## Ga2CoPtO6 (C2/c)
ML-r²SCAN+U and HSE06 results
ε_inf: 4.65

## PdPO4·H2O (C2/c)
ML-HSE06 hybrid DFT results
ε_inf: 3.95

## LaCaO3 (P21/c)
ML-HSE06 hybrid DFT results
ε_inf: 3.72

## ZnMnTe2 (P3m1)
ML-r²SCAN and HSE06 results
ε_inf: 6.65

## BaPrLiSe3 (Cmcm)
ML-HSE06 hybrid DFT results
ε_inf: 5.56

## Mg3TeO6 (P21/c)
ML-r2SCAN meta-GGA results
ε_inf: 3.26

## Ge2TeS4 (I4/m)
ML-HSE06 hybrid DFT results
ε_inf: 6.31

## Dy2Mg4ZrZnS10 (P63mc)
ML-r2SCAN meta-GGA results
r2SCAN-calculated ε_inf: 5.73

## Ca2HfO4 (Pbam)
ML-r²SCAN0 results
ε_inf: 3.39

## SrIn2As2 (P63/mmc)
ML-HSE06 hybrid DFT results
ε_inf: 11.3

## NbCu2Sn2Te4Au (P2)
ML-r2SCAN meta-GGA results
r2SCAN-calculated ε_inf: 19.3

## BaMgSiO4 (P63)
ML-r2SCAN meta-GGA results
ε_inf: 2.79

## K3Ta(O2)4 (I-42m)
ML-r2SCAN meta-GGA results
ε_inf: 2.64

## Pu2GeF8 (C2/m)
ML-HSE06 hybrid DFT results
ε_inf: 2.80

## ZrSe15O32 (Cm)
ML-r2SCAN meta-GGA results
r2SCAN-calculated ε_inf: 3.99

## La2TeO6 (P21/c)
ML-HSE06 hybrid DFT results
ε_inf: 3.55

## Al2GeO5 (Amm2)
ML-r2SCAN meta-GGA results
r2SCAN-calculated ε_inf: 3.02

## CeTh3O8 (Pmmm)
ML-HSE06 hybrid DFT results
ε_inf: 4.78

## ZnMnS2 (P3m1)
ML-r²SCAN and HSE06 results
ε_inf: 5.12

## MgGeOS2 (P212121)
ML-r2SCAN meta-GGA results
ε_inf: 3.94

## Fr2PuCl6 (P1)
ML-HSE06 hybrid DFT results
ε_inf: 2.87

## RbNbO3 (P-1)
ML-HSE06 hybrid DFT results
ε_inf: 3.17

## K2Se3S22 (I-43d)
ML-r2SCAN meta-GGA results
ε_inf: 4.26

## Tl3MoO4(OAg)2·3H2O (C2/c)
ML-r²SCAN and HSE06 results
ε_inf: 3.94